A fitted model's guesses for materials that may not exist

Calculations on DyAl2Si2 (space group P-3m1) with ML-DFT-r2SCAN yield a shear modulus of 47.5 GPa. With ML-DFT-r2SCAN, we obtain for ScCo2B2 (space group Fddd) a shear modulus of 78 GPa. With ML-DFT-r2SCAN, we obtain for YIr3Sn2 (space group P6mm) a shear modulus of 81 GPa. With ML-r²SCAN+rVV10, we obtain for Na3ErSc2Ga2I14 (space group P1) a shear modulus of 6.4 GPa. Calculations on Ti4LuGe3 (space group P-31m) with ML-DFT-r2SCAN yield a shear modulus of 73 GPa. Calculations on Cs2SbF5 (space group Cmcm) with ML-DFT-r2SCAN yield a shear modulus of 8.7 GPa. With ML-r²SCAN+U, we obtain for SrV(AsO4)2 (space group C2/m) a shear modulus of 44.2 GPa. Calculations on Cs2NaBF6 (space group Fm-3m) with ML-DFT-r2SCAN yield a shear modulus of 15.8 GPa. Calculations on NaNi6In13 (space group I-4m2) with ML-DFT-r2SCAN yield a shear modulus of 39.1 GPa. With ML-r²SCAN+rVV10, we obtain for HfTiSi (space group P63/mmc) a shear modulus of 92 GPa. With ML-DFT-r2SCAN, we obtain for NaSi9C6S6 (space group P-31m) a shear modulus of 35.3 GPa. With ML-DFT-r2SCAN, we obtain for La2Hf2O7 (space group P21/c) a shear modulus of 57 GPa. With ML-DFT-PBEsol, we obtain for Y6Ga10Ge15Au3 (space group Pc) a shear modulus of 38.4 GPa. Calculations on Tl2SnSb (space group P4mm) with ML-DFT-r2SCAN yield a shear modulus of 11.0 GPa. With ML-DFT-r2SCAN, we obtain for CaSc3Ag4 (space group P4/mmm) a shear modulus of 29.0 GPa. Calculations on Nb5S2 (space group P63/mcm) with ML-r²SCAN+rVV10 yield a shear modulus of 63 GPa.